# Surrogate-model predictions (not simulated directly)

ML-r2SCAN meta-GGA gives Ba2InGa3Pd4Rh (space group Amm2, orthorhombic) an incompressibility of 71 GPa.